compound & symmetry & theory & remark & result \\
\hline
Zn3Mn2Na10P3O12F11 & P21/c & ML-r²SCAN+U & - & electron effective mass 7.9 m0 \\
interface of gallium antimonide with In0.6875Ga0.3125P0.5Sb0.5 on GaSb(001) & - & ML-HSE06 + SOC & this method failed a lab check & hole barrier from GaSb into In0.6875Ga0.3125P0.5Sb0.5 0.34 eV \\